Rough figures, taken from calculations and perturbed at random.

Within approximate HSE06 hybrid DFT, the (4+/2+) thermodynamic transition level below the conduction band edge for N on O's site next to Na on Zn's site in wurtzite ZnO (P63mc) (remark: N_O–Na_Zn(+4) may not be converged) comes to 2.15 eV.
Method: approximate HSE06 hybrid DFT; property: (2+/0) thermodynamic transition level below the conduction band edge; structure: the nitrogen-hydrogen pair (N_{O}–H_{i}) in theta-Al2O3; value: about 5.3 eV.
Checked the approximate HSE06 hybrid DFT (1-/3-) thermodynamic transition level below the conduction band edge for B on Si's site next to Sn on Si's site in alpha-quartz SiO2 (P3221) (remark: the host may rearrange around B_Si–Sn_Si(-3); B_Si–Sn_Si(-3) may not be converged) and got 0.80 eV.
Using approximate HSE06 hybrid DFT, we find that the (2+/1+) thermodynamic transition level below the conduction band edge for the lanthanum-vacancy pair (La_{Al}–V_{O}) in sapphire (Al2O3) is about 4.1 eV.
Within approximate HSE06 hybrid DFT, the (4+/2+) thermodynamic transition level below the conduction band edge for S on O's site next to Sn on Hf's site in monoclinic HfO2 (P21/c) (remark: a level of S_O–Sn_Hf may be missing) comes to 4.27 eV.
In the approximate PBE0 description of a copper dopant on a zinc site (Cu_{Zn}) in wurtzite ZnO (P6_3mc, #186) (remark: at or just beyond a band edge in HSE06), the (0/1-) thermodynamic transition level below the conduction band edge is 0.0 eV.
With approximate HSE06 hybrid DFT, the (1+/0) thermodynamic transition level below the conduction band edge for the beryllium-phosphorus pair (Be_{In}–P_{In}) in zinc-blende InP is about -0.2 eV.
This section concerns a gallium dopant on a phosphorus site (Ga_{P}) in ZB InP (remark: Ga_P(+1) can rearrange into a lower defect), whose (4+/1+) thermodynamic transition level below the conduction band edge in approximate HSE06 hybrid DFT is 1.39 eV.
System: the chlorine-vacancy pair (Cl_{O}–V_{O}) in Cu2O (Pn-3m, #224); functional: approximate HSE06 hybrid DFT; (0/1-) thermodynamic transition level below the conduction band edge: 1.17 eV.
The entry for the niobium-tin pair (Nb_{Hf}–Sn_{Hf}) in monoclinic HfO2 (P2_1/c, #14) records the approximate HSE06 hybrid DFT (1+/0) thermodynamic transition level below the conduction band edge as 1.6 eV.
